According to ML-r²SCAN, Al5Ca4Si6 (space group P-31c) has a shear modulus of 39.1 GPa.
At the ML-r²SCAN level, NiSi3 (space group Cmce) shows a shear modulus of 77 GPa.
At the ML-r²SCAN level, In3IrRhSc3 (space group P-6) shows a shear modulus of 44.2 GPa.
According to ML-r²SCAN, TaVAg6Sb2Pd6 (space group I-4) has a shear modulus of 33.8 GPa.
At the ML-r²SCAN level, In2Co6BMo6C (space group Fd-3m) shows a shear modulus of 105 GPa.
At the ML-r²SCAN+rVV10 level, NbTiTe4 (space group Cmcm) shows a shear modulus of 23.7 GPa.
At the ML-r²SCAN level, Ni2Er7Te2 (space group Imm2) shows a shear modulus of 33.6 GPa.
At the ML-r²SCAN level, Sr4Mg2La3 (space group C2/m) shows a shear modulus of 10.7 GPa.
At the ML-r²SCAN level, In3Au2 (space group P-3m1) shows a shear modulus of 17.3 GPa.
At the ML-r²SCAN level, Pt8La3B (space group Cm) shows a shear modulus of 45.5 GPa.
According to ML-r²SCAN, CoGdB (space group P-62m) has a shear modulus of 70 GPa.
According to ML-r²SCAN, NbSe (space group R-3m) has a shear modulus of 29.9 GPa.
At the ML-r²SCAN level, PtPdNiTa (space group I-4m2) shows a shear modulus of 106 GPa.
At the ML-r²SCAN level, Ga4Au3RhY2 (space group P-4m2) shows a shear modulus of 31.5 GPa.
According to ML-r²SCAN, Sr3As4S9 (space group Pna21) has a shear modulus of 14.3 GPa.
At the ML-r²SCAN level, PtGa4Sc4Zr (space group Pnnn) shows a shear modulus of 55 GPa.